A machine-learned model estimated all of the following values to approximate the stated functional; they are not calculations or measurements. Some random noise has been added.

Using ML-predicted r2SCAN, we find that the interfacial work of separation for a film of Ta(110) on Ti-ended Ti2AlN(0001) (211 MAX structure) with Al at 0.40 monolayer coverage at the interface (remark: not checked against measurements) is 2.90 J/m2.
Within ML-predicted r2SCAN+rVV10, the separation energy per unit area (after relaxation, impurity kept on the side that minimizes the energy) for W(110) bonded to rutile-type IrO2(100) with 11.8 atoms of Al per square nanometre in between (remark: this method has passed no lab check, and failed one on pairs that react) comes to 2.86 J/m2.
For a system consisting of In(101) deposited over N at a dose of 6.9e14 cm^-2 on Sr-ended SrVO3(001) (cubic perovskite structure) (remark: not checked against measurements), the ML-predicted r2SCAN relaxed work of separation (impurity left on the energetically preferred surface) is about 0.1 J/m².
Within ML-predicted r2SCAN, the relaxed work of separation (impurity left on the energetically preferred surface) for the Ru(0001)/NbC(001) (rock salt structure) boundary decorated with O at 0.45 monolayer coverage (remark: not checked against measurements) comes to 1.13 J/m².
Result for the Ag(001)/HfO2(210) (polar orthorhombic hafnia structure) stack with 2.6e14 H atoms per square centimetre between the layers (remark: not checked against measurements), ML-predicted r2SCAN level, film-substrate work of separation (including relaxation, with the impurity remaining on the surface where it is more stable): 0.6 J/m².
Note that the ML-predicted r2SCAN+rVV10 work of adhesion (energy per area to part the interface into relaxed surfaces, leaving the impurity where the energy is lower) for Sb(0001) on Sc2O3(110) (bixbyite structure) with 8.8 atoms of F per square nanometre where the two meet (remark: this method failed a lab check: a work of adhesion's change between two substrates) is 1.3 J/m2.
The ML-predicted r2SCAN value of the interfacial work of separation for Mg(0001)/ζ-Fe2N-type Mo2C(111) with Al at an areal density of 5.1 nm^-2 between film and substrate (remark: not checked against measurements) is about 2.2 J/m².
For the relaxed film-substrate work of separation of the interface between Al(111) and Ti-ended TiB2(0001) (aluminium diboride structure) containing an amount of O equivalent to 0.56 ML (remark: not checked against measurements), ML-predicted r2SCAN yields 1.8 J/m².
At the ML-predicted r2SCAN level, the work of adhesion (energy per area to part the interface into relaxed surfaces, leaving the impurity where the energy is lower) for an interface holding 12.1 atoms of F per square nanometre between Pd(111) and PtCoO2(11-20) (delafossite structure) (remark: not checked against measurements) is about 2.0 J/m2.
The table lists the ML-predicted r2SCAN+rVV10 relaxed work of separation (cost per unit area of detaching the film, with the impurity on the more favourable face) for an overlayer of Rh(001) on IrO2(100) (rutile structure) with H at 0.58 monolayer coverage at the buried interface (remark: this method has passed no lab check, and failed one on pairs that react) as 2.5 J/m2.
Here the work of separation (relaxed separated slabs minus the joined interface, per unit area, with the impurity on its preferred side) for rutile-type SnO2(110) coated with Au(111), with F at 0.25 monolayer coverage at the boundary (remark: this method failed a lab check: a work of adhesion's change between two substrates) is given by ML-predicted r2SCAN+rVV10 as 1.6 J/m².
With the ML-predicted r2SCAN functional, the relaxed separation energy per unit area for the Re(0001)-on-Ta-ended CuAl2-type Ta2B(001) interface carrying Cl at a dose of 1.2e15 cm^-2 (remark: not checked against measurements) works out to 0.6 J/m².
The value we adopt for the ML-predicted r2SCAN relaxed work of separation of a film of Pt(111) on TiSi-ended Mn5Si3-type Ti5Si3(0001) with 1.3e15 F atoms per square centimetre at the interface (remark: not checked against measurements) is 0.2 J/m2.
According to ML-predicted r2SCAN, the work of separation (relaxed separated slabs minus the joined interface, per unit area, with the impurity on its preferred side) for tugarinovite-type MoO2(100) covered first with 1.05 ML of Cl and then with Pd(001) (remark: not checked against measurements) equals 1.5 J/m².
Note that the ML-predicted r2SCAN interfacial work of separation for a layer of Pb(111) on a substrate of rutile-type MgF2(110) with 2.5 C atoms per square nanometre sandwiched between them (remark: not checked against measurements) is 0.3 J/m2.
For Ti(0001) in contact with AlF3(01-12) (rhombohedral trifluoride structure) across an interface containing Cl at 8.3 atoms per nm² (remark: this method failed a lab check: a work of adhesion's change between two substrates), the relaxed separation energy per unit area at the ML-predicted r2SCAN+rVV10 level of theory is about 0.3 J/m2.
Going by ML-predicted r2SCAN+rVV10, the relaxed interfacial work of separation for Ni(001)/corundum-type Al2O3(11-20) with 2.8e14 Cl atoms per square centimetre between film and substrate (remark: this method failed a lab check: a work of adhesion's change between two substrates) should be 0.5 J/m2.
